Estimated by a model fitted to DFT

4H-carborundum, diffusion of the As_{C}-V_{C} complex, q = -2
functional: estimated DFT (r2SCAN)
migration barrier: 3.46 eV